Surrogate-model predictions

## zinc-blende CdTe, 1NN complex of an empty Cd lattice site with the Sc-on-Cd substitution
ML-estimated HSE06 results
binding energy for E_F pinned at the valence band's top: 0.2 eV